francium rhenium chloride Fr<sub>2</sub>ReCl<sub>6</sub> (Fm-3m) by ML-r2SCAN+rVV10 -> electron effective mass 3.9 mₑ
Rb2SiI6 (Fm-3m), (331) surface by ML-r2SCAN+rVV10 -> surface energy per unit area 0.16 J m-2